Estimated by a model fitted to DFT

Calculations on a defect pair of substitutional Cu on the Zn site and Cu at an interstitial site in ZnO with surrogate HSE06 (remark: shallow levels aren't counted) yield a (+/2+) charge transition level below the CBM of 1.57 eV. With ML-HSE06, we obtain for a defect pair of substitutional Al on the Y site and substitutional Na on the Y site in C-type Y2O3 (remark: shallow levels aren't counted) a (2-/-) charge transition level below the CBM of 4.16 eV.